Machine-learning estimates, not calculations

| crystal | method | remark | work of separation [J/m²] |
|---|---|---|---|
| I-4 Ni3P(110)/P4/mmm NbRu(101) stack | ML-predicted r²SCAN+rVV10 | - | 3.91 |
| R-3m HgIn(01-12)/P42/mnm Ti2N(111) stack | ML-predicted r²SCAN+rVV10 | - | 2.41 |
| Sn(100) in contact with NaTaO3(001) (orthorhombic perovskite structure) | ML-predicted r²SCAN+rVV10 | this method failed a lab check: a work of adhesion's change between two substrates | 0.49 |
| P-3m1 TiTe2(0001)/Cmcm Fe3Al2Si4(010) stack | ML-predicted r²SCAN+rVV10 | - | 0.95 |
| Pm-3m Sr3SnO(100)/Pm-3m HoTl(110) stack | ML-predicted r²SCAN+rVV10 | - | 1.41 |
| Pm-3m LiTl(110)/Fm-3m NaH(100) stack | ML-predicted r²SCAN+rVV10 | this method failed a lab check: work of separation | 0.45 |
| Pm-3n Mo3Si(110)/P42/mnm MnF2(110) stack | ML-predicted r²SCAN+rVV10 | this method failed a lab check: work of separation | 1.63 |
| P-6m2 TaN(10-10)/Pnma Sr3SiO(010) stack | ML-predicted r²SCAN+rVV10 | this method failed a lab check: work of separation | 1.24 |
| Pm-3m CoAl(110)/Pm-3m FeNi3(100) stack | ML-predicted r²SCAN+rVV10 | - | 4.51 |
| Fm-3m NbN(100) on I4/mcm CoSn2(101) | ML-predicted r²SCAN+rVV10 | - | 1.42 |
| Fd-3m Ti2C(111)/Pm-3m Cu3Au(111) stack | ML-predicted r²SCAN+rVV10 | - | 4.12 |
| F-43m ZnS(110)/P4/nmm LaOF(001) stack | ML-predicted r²SCAN+rVV10 | - | 0.94 |
| Cmc21 MoP2(010) on P-3m1 MgBr2(0001) | ML-predicted r²SCAN+rVV10 | this method failed a lab check: work of separation | 0.21 |
| Zn(0001) in contact with LaAlO3(11−20) (rhombohedral perovskite structure) | ML-predicted r²SCAN+rVV10 | this method failed a lab check: a work of adhesion's change between two substrates | 0.79 |
| Pm-3m BaMoO3(110)/Pm-3m HoHg(100) stack | ML-predicted r²SCAN+rVV10 | - | 2.85 |
| F-43m CdTe(110)/Pnma Sb2S3(100) stack | ML-predicted r²SCAN+rVV10 | - | 0.2 |
| P63/mcm Zr5Si3(10-10)/Fm-3m TaC(100) stack | ML-predicted r²SCAN+rVV10 | - | 3.18 |
| Ni(001) in contact with SiC(11−20) (4H structure) | ML-predicted r²SCAN+rVV10 | this method failed its lab check | 3.84 |
| P-6m2 MoP(0001)/P42/mnm IrO2(101) stack | ML-predicted r²SCAN+rVV10 | - | 5.03 |
| Fm-3m ZrO2(110)/P-3m1 SrZn2As2(0001) stack | ML-predicted r²SCAN+rVV10 | - | 1.21 |
| Pm-3m PdCu3(111)/C2/c ZnSiO3(100) stack | ML-predicted r²SCAN+rVV10 | this method failed a lab check: work of separation | 1.28 |
| Ce(001) in contact with Si-terminated Mo3Si(110) (A15 structure) | ML-predicted r²SCAN+rVV10 | this method has passed no lab check, and failed one on pairs that react | 3.16 |
| P-3m1 Ag2F(01-11)/Imm2 Cu2SnTe3(121) stack | ML-predicted r²SCAN+rVV10 | - | 0.9 |
| P-6m2 ZrTe(10-10)/Pnma Co2Si(001) stack | ML-predicted r²SCAN+rVV10 | - | 1.49 |
| Im-3m Ir3Ge7(110)/C2/c Ta2O5(100) stack | ML-predicted r²SCAN+rVV10 | this method failed a lab check: work of separation | 0.83 |
| Al(111) on PbWO4(001) (scheelite structure) | ML-predicted r²SCAN+rVV10 | this method failed a lab check: a work of adhesion's change between two substrates | 0.95 |
| C2/c Cu6Sn5(100)/P4/mmm TiAl(001) stack | ML-predicted r²SCAN+rVV10 | - | 3.47 |
| P63/mmc RhTe(10-10)/I4/mcm Nb5Si3(110) stack | ML-predicted r²SCAN+rVV10 | - | 2.75 |
| Fddd RuGa2(010)/R-3m GeSb2Te4(0001) stack | ML-predicted r²SCAN+rVV10 | - | 0.98 |
| P63mc CdSe(10-10)/Fddd RuGa2(010) stack | ML-predicted r²SCAN+rVV10 | - | 1.37 |
| Fm-3m Ac(100)/I-42m Cu2ZnGeSe4(001) stack | ML-predicted r²SCAN+rVV10 | this method failed a lab check: work of separation | 2.67 |
| Fd-3m LaPt2(111)/P63/mmc AuSn(0001) stack | ML-predicted r²SCAN+rVV10 | - | 2.92 |